ML estimates for known or invented materials

ML-DFT (r2SCAN) predicts that Sr₄Ge₃O₁₀ (#61) (at T = 300 K) has a median free path (heat carriers) of 18.6 nm. ML-DFT (r2SCAN) gives CaMgSi₂O₆ (calcium magnesium disilicate) (#15) (at T = 300 K) a median free path (heat carriers) of 24.6 nm. ML-DFT (r2SCAN) predicts that NdS₂O₄Cl (#123) (at T = 300 K) has a median free path (heat carriers) of 12.9 nm. ML-r²SCAN+rVV10 predicts that Ho2In2Cu4Te9Au2S2 (Cc) (at 300 K) has a median free path (heat carriers) of 14.0 nm. ML-DFT (r2SCAN) gives BaCoOS (#186) (at T = 300 K) a median free path (heat carriers) of 30.6 nm. ML-DFT (r2SCAN) gives Tb₃O₂F₅ (#62) (at T = 300 K) a median free path (heat carriers) of 18.4 nm. ML-r²SCAN+rVV10 predicts that Cu2MgGeTe4 (I-42m) (at 300 K) has a median free path (heat carriers) of 111 nm. ML-DFT (r2SCAN) predicts that NaCuSi₆As₆ (#10) (at T = 300 K) has a median free path (heat carriers) of 11.9 nm. ML-r²SCAN+U gives ZnLaCrO₄ (#74) (at T = 300 K) a median free path (heat carriers) of 40 nm. ML-r²SCAN+U gives CaGdSbO₆ (#15) (at T = 300 K) a median free path (heat carriers) of 33.4 nm. ML-DFT (r2SCAN) gives LaSeO₃ (#57) (at T = 300 K) a median free path (heat carriers) of 21.8 nm. ML-DFT (r2SCAN) gives Y2Cu2O5 (P42/m) (at 300 K) a median free path (heat carriers) of 53 nm.